{"formula": "K3PO4", "sg": "Pmn21", "case": "(230) surface", "xc": "ML-r2SCAN", "surface energy [J/m2]": 0.3}
{"formula": "Mn12Ga2C2O3", "sg": "Pmmm", "case": "(100) facet", "xc": "ML-r2SCAN", "surface energy [J/m2]": 1.3}
{"formula": "CrReB", "sg": "Fmmm", "case": "(113) facet", "xc": "ML-r2SCAN", "surface energy [J/m2]": 3.1}
{"formula": "Na2Y5B8", "sg": "P-3m1", "case": "(21-30) facet", "xc": "ML-r2SCAN", "surface energy [J/m2]": 1.1}
{"formula": "Ca3AgIn", "sg": "Cmcm", "case": "(010) facet", "xc": "ML-r2SCAN", "surface energy [J/m2]": 0.5}
{"formula": "MgRh2Si", "sg": "Fm-3m", "case": "(100) facet", "xc": "ML-r2SCAN+rVV10", "surface energy [J/m2]": 2.1}
{"formula": "LaAgTa2Te7", "sg": "I-4m2", "case": "(116) facet", "xc": "ML-r2SCAN", "surface energy [J/m2]": 0.2}
{"formula": "Ta5Sn2", "sg": "R-3m", "case": "(10-14) facet", "xc": "ML-r2SCAN", "surface energy [J/m2]": 2.0}